formula  space group  case  theory  remark  result
tetragonal SnCdLi2Te4  I-42m, No. 121  -  ML-r2SCAN  -  cohesive energy of the solid 2.71 eV atom⁻¹
monoclinic CoSi6Ni7  C2/m, No. 12  -  ML-r2SCAN  -  square root of the mean-square Fermi velocity 4.23 ×10⁵ m/s
monoclinic ScVO8Se2  P2_1/c, No. 14  substitutional Ta impurity at the vanadium site, Δμ at the growth limit of lowest defect ΔH_f  ML-r²SCAN with HSE06 band edges  further charges may be stable  E_form at the VBM (q = -1) 4.75 eV
monoclinic Ca2Sb2O5  P2_1/c, No. 14  -  ML-r2SCAN  -  frequency of the uppermost LO branch as q → 0 716 cm^-1
tetragonal Al2Ag4Ca  P4_2/mnm, No. 136  -  ML-r2SCAN  -  reflectance at 450 nm 62.6 %
orthorhombic In2BiBO8  Cmmm, No. 65  -  ML-r2SCAN  -  resistivity scaling figure of merit ρλ for the best axis 98 ×10⁻¹⁶ Ω m²
rhombohedral AlLiKRbF6  R-3m, No. 166  -  ML-r²SCAN shifted to the HSE06 gap  -  n_⊥c (λ = 589 nm) 1.42
Sr8Cu3N8  Imma  -  ML-r2SCAN  -  ρλ along the worst axis 294 ×10⁻¹⁶ Ω m²
monoclinic BaLa2S4O16  C2/m, No. 12  -  ML-r2SCAN  -  splitting of the top two valence bands 0.004 eV
Na3Th(TaO4)(Ta2O7)  P-1  -  ML-r2SCAN  -  theoretical minimum κ_L 1.11 W/(m K)
triclinic C7H11SrOS  P-1, No. 2  -  ML-r²SCAN+rVV10  -  estimated smallest direct band-gap energy E_g,dir 3.60 eV
NiPd4ZnGa2  P4/mmm  -  ML-r2SCAN  -  stiffness coefficient c66 52.2 GPa
tetragonal InIr4La2As3  P-4m2, No. 115  -  ML-r2SCAN  -  imaginary part of the interband dielectric function at 3 eV 13.8
Y4Si3H4Cl4F10  P-1  -  ML-HSE06  -  estimated E_g (with SOC) 3.19 eV
rhombohedral Be4KP3  R-3m, No. 166  -  ML-r²SCAN+rVV10 and r²SCAN  -  polaron-renormalized electron effective mass 0.45 m_0
tetragonal PdKRbH2  I4mm, No. 107  -  ML-r²SCAN shifted to the HSE06 gap  -  RI at 589 nm 2.71
orthorhombic Cr4V5Al2B10  Pmmm, No. 47  -  ML-r2SCAN  -  imaginary part of the interband dielectric function at 0.75 eV 41.3
tetragonal MnSiTiO6  P4_2nm, No. 102  -  ML-r²SCAN+U shifted to the HSE06 gap  -  double refraction for 589 nm light 0.143
tetragonal Hf2Nb3Sb3Rh4Au  P4/mmm, No. 123  -  ML-r2SCAN  -  universal anisotropy index A^U 0.47
cubic ordered Mg0.75Hg0.25S(110) surface  P-43m, No. 215  from the bulk band edges  ML-r²SCAN+rVV10  -  electron affinity χ 4.18 eV
triclinic S23H32O6  P1, No. 1  -  ML-r²SCAN+rVV10  -  stiffness coefficient c44 5.5 GPa
orthorhombic SnZn5Sr6  Cmmm, No. 65  -  ML-r2SCAN  -  imaginary part of the interband dielectric function at 0.75 eV 44.9
La2In4Ga3Bi  C2/m  -  ML-r2SCAN  -  imaginary part of the interband dielectric function at 3 eV 15.4
rhombohedral yttrium indate  R-3c, No. 167  -  ML-r2SCAN  -  hole eff. mass (ab plane) 1.74 m_0